At the ML-r²SCAN level, Pd2Ni8InTi3Zr6 [P-42m] shows an elastic constant (C66) of 57.4 GPa.

According to ML-r²SCAN, Au15RhZn7Sc2Mg21 [Cmcm] has an elastic constant (C66) of 38.7 GPa.

At the ML-r2SCAN+rVV10 level, DyH8C9N3ClO3 [Cc] shows an elastic constant (C66) of 7.6 GPa.

According to ML-r2SCAN+rVV10, B2H6Br7O [P2/c] has an elastic constant (C66) of 4.2 GPa.

At the ML-r²SCAN level, Rh2CaGe2 [P4/nmm] shows an elastic constant (C66) of 44.5 GPa.

At the ML-r²SCAN level, ScSr3 [Pmmm] shows an elastic constant (C66) of 11.1 GPa.

According to ML-r²SCAN, Cd2MgO3 [Imm2] has an elastic constant (C66) of 16.5 GPa.

According to ML-r²SCAN, Bi4Sn2CoSc5Sm5 [I4/mmm] has an elastic constant (C66) of 54.6 GPa.

According to ML-r²SCAN, Zn9Mg2Sr3 [Immm] has an elastic constant (C66) of 31.9 GPa.

According to ML-r2SCAN+rVV10, Ba4TeO2S [Imma] has an elastic constant (C66) of 22.5 GPa.

According to ML-r²SCAN, BaAl7Zn5Ni3Os7 [P1] has an elastic constant (C66) of 82.1 GPa.

At the ML-r²SCAN level, InSr2SbO6 [C2/m] shows an elastic constant (C66) of 42.4 GPa.

At the ML-r²SCAN level, MgCo5Ge6 [Cmmm] shows an elastic constant (C66) of 53.2 GPa.

According to ML-r2SCAN+U, Ca3CrTi2O9 [C2/m] has an elastic constant (C66) of 113.4 GPa.

According to ML-r2SCAN+rVV10, zinc hexathiohypodiphosphate [C2/m] has an elastic constant (C66) of 41.9 GPa.

According to ML-r2SCAN+rVV10, Sr4AsS2 [Cmcm] has an elastic constant (C66) of 42.1 GPa.

At the ML-r2SCAN+U level, Al3Fe5Ba8O20 [P1] shows an elastic constant (C66) of 41.4 GPa.

At the ML-r2SCAN+rVV10 level, PtCs2Te2 [Immm] shows an elastic constant (C66) of 18.9 GPa.

At the ML-r²SCAN level, ZnCaPr2As2O2 [Amm2] shows an elastic constant (C66) of 49.1 GPa.

According to ML-r²SCAN, MgTaGaAl [Pmmm] has an elastic constant (C66) of 94.0 GPa.

According to ML-r²SCAN, Pd4MgV5 [P4/mmm] has an elastic constant (C66) of 28.3 GPa.

According to ML-r2SCAN+rVV10, HfCaBa2S5 [I4/mmm] has an elastic constant (C66) of 32.8 GPa.

According to ML-r²SCAN, Al2TiLa [P4/mmm] has an elastic constant (C66) of 64.2 GPa.

According to ML-r²SCAN, TaV4Sc5 [P4/mmm] has an elastic constant (C66) of 39.6 GPa.

According to ML-r²SCAN, Bi4Cd3BaO12 [P1] has an elastic constant (C66) of 44.5 GPa.

According to ML-r²SCAN, Rh2Pd5Sr [Immm] has an elastic constant (C66) of 51.5 GPa.

At the ML-r²SCAN level, Ga4WIr3 [P4/mmm] shows an elastic constant (C66) of 76.6 GPa.

According to ML-r²SCAN, Ir2NiCu3Ce2La4 [P-1] has an elastic constant (C66) of 22.0 GPa.

According to ML-r2SCAN+rVV10, Ag2VLiTe2Se2 [P-42m] has an elastic constant (C66) of 7.8 GPa.

According to ML-r²SCAN, Ba3Co [Pnma] has an elastic constant (C66) of 5.0 GPa.

According to ML-r²SCAN, HfDy2O5 [C2/c] has an elastic constant (C66) of 65.9 GPa.

According to ML-r²SCAN, Ba6Ga2GeAu3 [P21/m] has an elastic constant (C66) of 12.9 GPa.